crystal; symmetry; system; method; remark; result
Ba5Ga2O10; C222_1; -; ML-HSE06; -; electronic permittivity 3.47
BiGaTe3; P2_1/m; -; ML-HSE06; -; electronic permittivity 11.6
IGZO; R3m; F on the O site (FO); ML-HSE06; further charges may be stable; transition level above valence band (+1/0) 3.05 eV
a-ZrO2/crystalline Hf3ZrN4 interface, with 2 O/nm² at the interface; -; -; ML-r2SCAN; "a learned potential made the glass; this method failed a lab check"; effective work function 3.52 eV
TeO2-SiO2-WO3 glass (molar ratio 46:40:14); -; -; ML-r2SCAN; a learned potential made the glass; static dielectric constant 11.7
Sc4Nb7C9; Cm; (201) surface; ML-r2SCAN; -; surface energy 2.05 J/m2
BaMgAg2; R-3m; -; ML-r2SCAN; -; shear modulus 14.5 GPa
CdSb2O4; P3m1; Cd migration by the vacancy mechanism, charge: 2, path: the easiest; ML-r2SCAN+U on a learned potential's paths; -; migration barrier 0.99 eV
ZnSn6Sb2; Pbam; -; ML-r2SCAN; -; plasma frequency 3.79 eV
magnesium carbodiimide; R-3m; S on the N site (SN); ML-r2SCAN with HSE06 band edges; further charges may be stable; transition level above valence band (+1/0) 2.77 eV
junction between ZnxCd1−xSe (x = 0.6875) and Al0.0625Ga0.9375As0.8125P0.1875, pseudomorphic on ZnSe(001); -; -; ML-HSE06+SOC; this method failed a lab check; electron barrier from the first layer into the second 0.32 eV
ordered Mg0.5Zn0.5CuO3; P6_3/m; -; ML-r2SCAN+U; -; hole mass 4.0 m_e
single-layer SnS in contact with TaC(100); -; -; ML-r2SCAN+rVV10; -; unrelaxed work of separation 0.83 J/m²
ZnCd2Ag6Ge3S12; Pmn2_1; -; ML-HSE06+D3; -; energy of formation -0.43 eV/atom
libethenite-type zinc hydroxide phosphate; -; -; ML-r2SCAN; -; energy of formation -1.91 eV/atom
K3Rb4Al3Ag2As6; P-1; -; ML-r2SCAN; -; mean lattice thermal conductivity with one isotope of each element at 300 K by the Boltzmann equation in r2SCAN 0.50 W/(m K)
amorphous Al55Mg20Sb16Ti9 oxide; -; -; ML-r2SCAN; a learned potential made the glass; formation energy -2.86 eV/atom
Co4Ni (121) surface; I4/m; -; ML-RPBE; -; adsorption energy of Cl by RPBE -0.97 eV
Li2PbMgTi2O8; P4_32_12; -; ML-HSE06; -; estimated band gap 4.00 eV
Gd2Zn2Sn7S13; Pm; -; ML-r2SCAN+rVV10; -; mean electron mass 0.55 m_e
single-layer GaS in contact with Pt(111); -; -; ML-r2SCAN+rVV10; -; unrelaxed work of separation 0.82 J/m²
TaSiCP; Pmm2; -; ML-r2SCAN; -; phonon-limited resistivity at 300 K 23.9 μΩ cm
junction between CaSnO3 and CaGeO3, pseudomorphic on SrTiO3(001); -; -; an ML model of a dielectric-dependent hybrid+SOC; this method failed a lab check; electron barrier from the first layer into the second -0.83 eV
La2CuGaSe5; Cmc21; interstitial H, in the growth that favours it most; ML-r2SCAN+rVV10 with HSE06 band edges; further charges may be stable; formation energy with Fermi level in mid gap 1.35 eV
stack with Rb oxide between amorphous SiO2 and amorphous HfO2; -; -; ML-r2SCAN; "a learned potential made the glass; this method failed a lab check; the HfO2 is largely crystalline"; threshold shift -2.192 V
SiGe(100)–Ni3Ge interface; -; -; ML-r2SCAN with HSE06 band edges; this method failed a lab check; electron barrier 0.70 eV
BaAs2O6; P-31m; neutral Ba monovacancy (VBa), Ba-rich growth conditions; ML-r2SCAN; -; defect formation energy 12.35 eV
R-3m GeSb2Te4(0001) on R-3m RbHoSe2(11-20), fit 2; -; -; ML-r2SCAN+rVV10 with HSE06 band edges; 4f levels left out; valence offset (film less substrate) 0.54 eV
GaAl12 (001) surface; P-1; -; ML-r2SCAN; -; adsorption energy of O by r2SCAN -1.37 eV
junction between β-(AlxGa1−x)2O3 (x = 0.75) and β-AlxIn1−xGaO3 (x = 0.75), pseudomorphic on β-Al1.5In0.25Ga0.25O3(−201); -; -; an ML model of a dielectric-dependent hybrid+SOC; this method failed a lab check; electron barrier from the first layer into the second -0.74 eV
magnesium titanium trioxide (010) surface; C222_1; from the bulk band edges; ML-r2SCAN; -; ionization energy 7.12 eV
Hf2NbAl; P4/mmm; (100) surface; ML-RPBE; -; adsorption energy of CH3 by RPBE 0.01 eV